Estimates, from a fitted model

# ML-estimated bandgap [eV]; ML-estimated formation enthalpy [eV/at.]
Dy₀.₁Zr₀.₉Fe₀.₁₇Se₂ (dysprosium zirconium iron selenide) = 0.52, -1.5
trigonal Re₃O₄.₂S₂.₈Cl₇ (P31c) = 1.82, -0.9
Ag₂ZnGeSe₄ = 1.61, -0.39
Rb₄Eu₃F₁₀ (rubidium europium fluoride) = 3.28, -3.5
Ir₂RbP₃O₁₂ = 1.33, -1.9
Ag₁₆K₂Cs₂H₈F₂ = 2.11, -0.22
Cu₀.₈Ag₀.₂InP₂Se₆ = 1.47, -0.31
TlPrSe₀.₆₆Te₁.₃₄ = 1.03, -1.3
Hf₀.₉₅Zr₀.₀₅S₂ (hafnium zirconium sulfide) = 1.91, -1.8
NiH₈SO₈ = 4.97, -1.2
Y3In2IO7 = 3.53, -2.9
As₂Se₂.₉₄C₀.₀₆ = 1.95, -0.13
Li0.71Ag0.29GaSe2 = 2.48, -0.9
AgGa₀.₈In₀.₂Se₂ (silver gallium indium selenide) = 1.66, -0.50
Ba₃P₂Se₄O₁₆ = 5.00, -2.1
MnFe2S3 = 1.30, -0.68
BSb₀.₅P₀.₅ = 1.73, -0.14
KTlSe₂ (potassium thallium selenide) = 1.70, -0.75
MgSb₄S₇ = 1.56, -0.50
SrRh₁.₂Ir₂.₈In₂Ge₄ = 0.24, -0.57
GaAs₀.₇₃P₀.₂₇ = 1.74, -0.45
LaTaSe₄ (lanthanum tantalum selenide) = 0.78, -1.4
NdAgO₂ (neodymium silver oxide) = 3.40, -2.4
Mo6PdSe4S10 = 1.22, -0.79
MnBiPS₅ = 1.77, -0.52
Mg₀.₇₅Cd₀.₂₅SnP₂ (magnesium cadmium tin phosphide) = 1.75, -0.37
Na0.8Li0.2PO2 = 5.84, -2.3
SrGaH5 = 4.20, -0.27
SrSi₆O₈ = 3.80, -2.7
Zn₀.₄₉₅Sr₀.₀₀₅In₂.₂₅Ag₀.₂₅Te₄ = 0.86, -0.42
Bi₆SiSe₅ = 0.34, -0.29
CoTa₁.₉₂Nb₀.₀₈O₅.₈₅N₀.₁ = 3.00, -2.7